Values estimated by a neural network for possibly hypothetical materials (not calculations).

ML-DFT-r2SCAN run on CsNaN2H4S2O6 in P-1 finished: vibrational contribution to the free energy at 298 K = 115 meV/atom
ML-DFT-r2SCAN run on Ce4Ti6Se3N5 in C2/c finished: vibrational contribution to the free energy at 298 K = 11 meV/atom
ML-r²SCAN+U run on CaRh2O4 in Cmcm finished: vibrational contribution to the free energy at 298 K = 46 meV/atom
ML-DFT-r2SCAN run on AgCrUS4 in Imma finished: vibrational contribution to the free energy at 298 K = -14 meV/atom
ML-DFT-r2SCAN run on RhSiF6 in P-1 finished: vibrational contribution to the free energy at 298 K = 42 meV/atom
ML-DFT-r2SCAN run on La8Mn3ZnTe12O4 in R3c finished: vibrational contribution to the free energy at 298 K = -45 meV/atom
ML-DFT-r2SCAN run on AgCrHfS4 in Imma finished: vibrational contribution to the free energy at 298 K = -10 meV/atom
ML-r²SCAN+rVV10 run on Na2MgZn2O4 in C2/m finished: vibrational contribution to the free energy at 298 K = 26 meV/atom